Task: estimate the ML-HSE06 result for rhombohedral CuMn2Te2S2 [R-3m].
Answer: estimated electronic band gap 0.00 eV

Task: estimate the ML-HSE06 result for triclinic RbBa2Al5Si3O16 [P1].
Answer: estimated electronic band gap 6.06 eV

Task: estimate the ML-HSE06 result for monoclinic C11H14ClKN4Se2Pt [C2/m].
Answer: estimated electronic band gap 3.15 eV

Task: estimate the ML-HSE06+D3 result for monoclinic C8H6N4O2 [P2_1/c].
Answer: estimated electronic band gap 3.50 eV

Task: estimate the ML-HSE06 result for trigonal UNbTe4 [P-3m1].
Answer: estimated electronic band gap 0.00 eV

Q: What does ML-HSE06+D3 give for monoclinic Ga2S3 [Cc]?
A: The estimated electronic band gap is 2.95 eV.

Q: What does ML-HSE06 give for cubic MnCu12Sn3S16 [P-43m]?
A: The estimated electronic band gap is 0.00 eV.

Task: estimate the ML-HSE06 result for KNpI6 [P-31m].
Answer: estimated electronic band gap 0.79 eV

Q: What does ML-HSE06 give for monoclinic Sm7Mn9O28 [Pm] (remark: 4f levels left out)?
A: The estimated electronic band gap is 1.86 eV.

Task: estimate the ML-HSE06 result for tetragonal KRb2NaMg4P4 [P4mm].
Answer: estimated electronic band gap 2.12 eV

Task: estimate the ML-HSE06 result for monoclinic Cs2SnSe2S [C2/m].
Answer: estimated electronic band gap 3.03 eV

Q: What does ML-DD-r2SCANH with spin-orbit coupling give for trigonal Ra2SrUO6 [P321]?
A: The estimated electronic band gap is 5.10 eV.